Machine-learning estimates for possibly hypothetical materials (not simulated directly).

compound  space group  case  theory  result
orthorhombic Ca2RhSb  Amm2  -  ML-r²SCAN+rVV10  resistivity–mean free path product along the worst axis 81 ×10⁻¹⁶ Ω m²
monoclinic Mg2AsN3  C2/c  -  ML-r²SCAN  heat capacity per unit mass at constant volume and 298 K 0.63 J/g·K
trigonal Mg2OTe  P3121  -  ML-r²SCAN + spin-orbit coupling  spin splitting of the valence band 1.9 meV
Sr5Au3  P63/mcm  -  ML-r²SCAN  visible light transmittance of a 10 nm film 46 %
trigonal Sc4CoGaAl2  P3m1  -  ML-r²SCAN  min. plasma freq. 1.7 eV
RuTi5  P4/mmm  -  ML-r²SCAN  largest principal plasma frequency 3.8 eV
rhombohedral As2S3Ni  R-3m  -  ML-r²SCAN  density of states at the Fermi energy including spin-orbit interaction 0.19 per eV per atom
triclinic Rb2Zr(BrO3)6  P-1  at a temperature of 300 K  ML-r²SCAN  phonon frequency at which cumulative κ_lat reaches 50% of the total 32 1/cm
Sc4Au2PtZn  R-3m  -  ML-r²SCAN  ε″ (interband, 0.5 eV) 92
orthorhombic Ba3La2F12  Pnnm  -  ML-r²SCAN  binding energy of the electron polaron 386 meV
tetragonal Sc2OsZn  P4/mmm  -  ML-r²SCAN+rVV10  cohesive energy per atom 5.2 eV per atom
Ga5Ag  Cm  -  ML-r²SCAN  ε″ (interband, 3 eV) 11